Output of a DFT surrogate (not calculations)

* monolayer h-BN on HfSiS: ML-r2SCAN+rVV10 unrelaxed work of separation W_sep 0.3 J m-2
* film of palladium (111) on Ga-terminated 211 MAX-type Ti₂GaC (0001): ML-r2SCAN+rVV10 (remark: this method failed a lab check) reversible work per unit area to separate the interface into two free surfaces 4.2 J m-2
* ZrS (space group P6₃/mmc, hexagonal): ML-DFT (r2SCAN) (remark: without LO-TO splitting) highest-frequency Γ mode without LO–TO splitting 354 1/cm
* CuGd4W3O16 (space group Immm): ML-r2SCAN+U shear modulus μ 71 GPa
* fluorite thorium dioxide (111) covered by cubic titanium carbide (100): ML-r2SCAN+rVV10 with HSE06 band edges (remark: this method failed a lab check) electron injection barrier 2.8 eV
* C₁₇H₁₁NO (space group P1̄, triclinic), H–C antisite pair, charge: 0: ML-DFT (r2SCAN) E_f (close antisite pair) 0.7 eV
* K₂TiF₂Br₄ (space group P2₁3, cubic): ML-hybrid DFT (HSE06) predicted electronic band gap 3.3 eV
* BaHgB₄Se₇S (space group R3m, rhombohedral), native boron interstitial: ML-hybrid DFT (HSE06) (remark: further charges may be stable) (0/+) level relative to the valence band maximum 1.6 eV
* grossite calcium dialuminate (100) covered by orthorhombic Y₃Ge₄ (001): ML-r2SCAN+rVV10 with HSE06 band edges (remark: this method failed a lab check) electron injection barrier 1.0 eV
* 1L-SnS contacted by titanium diselenide: ML-r2SCAN+rVV10 with HSE06 band edges (remark: this method failed a lab check) electron injection barrier 1.9 eV
* pyrite-type palladium diarsenide (111) on rhombohedral alumina (0001), lattice match 2: ML-r2SCAN+rVV10 (remark: this method failed a lab check) work per unit area to separate the interface into two free surfaces 1.0 J m-2
* La₂Zr₂CuSiGe₆ (space group P1̄, triclinic), neutral germanium vacancy, under germanium-rich conditions: ML-DFT (r2SCAN) defect formation enthalpy ΔH_f 1.0 eV
* a-Al₀.₈₂Zn₀.₁₃Ge₀.₀₅O₁.₄₆: ML-r2SCAN+rVV10 (remark: a learned potential made the glass) modulus of elasticity 147 GPa
* SrTi₆Cu₂Sb₅P₃ (space group I4/m, tetragonal): ML-DFT (r2SCAN) shear modulus μ 47 GPa
* CaCu₂O₂ (space group I4₁/amd, tetragonal): ML-r2SCAN+U predicted electronic band gap 2.2 eV
* amorphous Ag7S74Se19: ML-r2SCAN+rVV10 (remark: a learned potential made the glass) E_form 0.1 eV/atom
* Ca2MgRh4As3 (space group P-4m2): ML-DFT (r2SCAN) formation enthalpy -0.8 eV/atom
* Fm-3m BaO(100) on Fm-3m MnSe(100): ML-r2SCAN+rVV10 with HSE06 band edges valence band offset ΔE_v (positive if lower in MnSe) -2.4 eV
* Gd₅Si₃/AlGaSb₂ (001) Schottky junction: ML-r2SCAN with HSE06 band edges (remark: this method failed a lab check; 4f levels left out) electron injection barrier 0.3 eV
* Mn₃GaN (space group Pm3̄m, cubic), neutral gallium vacancy, under gallium-rich conditions: ML-DFT (r2SCAN) defect formation enthalpy ΔH_f 1.7 eV
* Pd₂Ge/cadmium selenide (0001̄) Schottky junction: ML-DFT (r2SCAN) interfacial energy γ 0.9 J m-2
* Zn0.75Cd0.25S0.625Te0.375/In0.75Al0.25As on Zn0.625Cd0.375Se(001): ML-HSE06+SOC (remark: this method failed a lab check) conduction band offset ΔE_c (positive if lower in Zn₀.₇₅Cd₀.₂₅S₀.₆₂₅Te₀.₃₇₅) -0.4 eV
* strontium titanate/Ba₀.₅Ca₀.₅SnO₃ heterojunction (substrate: GdScO₃(001)): an ML model of a dielectric-dependent hybrid+SOC (remark: this method failed a lab check) valence band offset ΔE_v (positive if lower in Ba₀.₅Ca₀.₅SnO₃) 1.0 eV
* lead hafnate/Sr₀.₅Pb₀.₅TiO₃ heterojunction (substrate: GdScO₃(001)): an ML model of a dielectric-dependent hybrid+SOC (remark: this method failed a lab check) conduction band offset ΔE_c (positive if lower in PbHfO₃) -0.5 eV